Learned estimates of DFT results for real and hypothetical materials:

ML-DFT-r2SCAN gives Tm2Ni3Si2 (C2/m) a bandwidth of hyperbolic dispersion of 0.00 eV. ML-DFT-HSE06 gives Ac3O3(BO3) (Cmc2_1) an estimated band gap including spin-orbit coupling of 4.8 eV. ML-r²SCAN+rVV10 gives Rh(001) on ReB2(11−20) (rhenium diboride structure) a film–substrate separation of 1.8 angstrom. ML-DFT-r2SCAN gives Ni5RuRh6 (Cmmm) an interband contribution to ε2 at 0.75 eV of 109. ML-DFT-r2SCAN predicts that CrCoGa2 (Pmmn) has a magnitude of the spin polarisation P at the Fermi energy of 0 %. ML-DFT-r2SCAN gives La4In2O9 (P-3c1) (300 K) a κL of 3.2 W/mK. ML-DFT-r2SCAN gives Ca3La3Hf10NiSn (P4/mmm) a ρ0λ product of 26 ×10⁻¹⁶ Ω m². ML-r²SCAN+U gives K3GdMn3O3(AsO4)3 (P63/m) a gap to the next-higher conduction band in the same spin channel of 0.0 eV. ML-DFT-r2SCAN predicts that MoAu5 (Cmmm) has an electronic density of states at the Fermi level N(EF) of 0.44 per eV per atom. ML-r²SCAN+rVV10 gives NaBe2GaSe2S2 (Cm) (300 K) a heat-capacity-weighted relative anharmonic linewidth (% of phonon frequency) of 1.7. ML-DFT-r2SCAN predicts that LaBaIr (C2/m) has a SOC-corrected cohesive energy of 4.6 eV atom⁻¹. ML-DFT-r2SCAN gives Ag2ZnSiTe4 (I-4) a phonon free energy Fph(298 K) of -53 meV atom⁻¹. ML-DFT-r2SCAN gives BaZrPd2Sb2 (I-42d) a phonon free energy Fph(100 K) of 16 meV atom⁻¹. ML-r²SCAN+U predicts that Cs2NiSiO4 (I-4) has a Js of 0.00 T. ML-DFT-PBEsol predicts that Li4LaTa9Ti4Nb3Ag2 (R3m) has a density of 10 g cm⁻³. ML-DFT-r2SCAN gives CaDy3Mg6Zr2Au12 (C2/m) an electronic density of states at the Fermi level N(EF) of 0.50 per eV per atom. ML-DFT-r2SCAN predicts that Cs5Rb5Tl2F12 (Pm) has a max. polar LO freq. of 313 cm⁻¹. ML-DFT-r2SCAN gives Pt2FeIn (P4/mmm) a 400–700 nm absorption cross section per volume of a sphere in water in the small-particle limit of 14 μm²/μm³. ML-r²SCAN+rVV10 gives RbCa4Sb3 (P4/mmm) a phonon free energy Fph(50 K) of 21 meV atom⁻¹. ML-r²SCAN+rVV10 and r²SCAN gives PbSb4S7 (P-3m1) an electron Fröhlich coupling constant of 0.9. ML-r²SCAN+rVV10 gives GaSbSe3 (R3m) an E-modulus of 41 GPa. ML-DFT-r2SCAN predicts that Ca6Ir2PdPbO12 (C2/c) has a hole DOS effective mass of 6 m0. ML-r²SCAN+U shifted to the HSE06 gap predicts that Sc3PdS2O12 (P-4) has an optical anisotropy Δn in the long-wavelength limit of 0.11. ML-HSE06+D3 predicts that Pd2CdGeO4 (P2/m) has a net magnetization of 0.00 Bohr magnetons per atom.